Rough figures, taken from calculations and perturbed at random.

For Zn incorporated on the Ga sublattice paired with Sc incorporated on the Ga sublattice (ZnGa–ScGa) in wurtzite GaN, the lowest obtained energy ΔE_min at 4.5 Å defect spacing and charge -1, measured from the closest-pair configuration at the approximate r²SCAN level of theory is about 0.04 eV.
What does approximate r²SCAN give for the lowest obtained energy ΔE_min at 3.61 Å defect spacing and charge 0, measured from the closest-pair configuration of P incorporated on the C sublattice paired with B incorporated on the Si sublattice (PC–BSi) in 4H-SiC (P63mc) (remark: B_Si–P_C(0) can rearrange into a lower defect)? 1.2 eV.
The predicted lowest obtained energy ΔE_min at 5.31 Å defect spacing and charge 0, measured from the closest-pair configuration for Al incorporated on the Y sublattice paired with Al incorporated on the Y sublattice (AlY–AlY) in bixbyite Y2O3, using approximate r²SCAN, is 0.47 eV.
In the approximate r²SCAN description of Si incorporated on the Al sublattice paired with Hf incorporated on the Al sublattice (SiAl–HfAl) in w-AlN, the lowest obtained energy ΔE_min at 4.37 Å defect spacing and charge +2, measured from the closest-pair configuration is about 0.0 eV.
Turning to Sn incorporated on the Ge sublattice paired with B incorporated on the Si sublattice (SnGe–BSi) in zinc-blende SiGe (an ordered alloy) (remark: B_Si–Sn_Ge(-1) can rearrange into a lower defect), the approximate r²SCAN lowest obtained energy ΔE_min at 4.6 Å defect spacing and charge -1, measured from the closest-pair configuration amounts to about 0.12 eV.
We consider N on O's site next to Zn on Al's site in alpha-Al2O3 (R-3c), for which the approximate r²SCAN lowest obtained energy ΔE_min at 3.22 Å defect spacing and charge -2, measured from the closest-pair configuration is -0.2 eV.
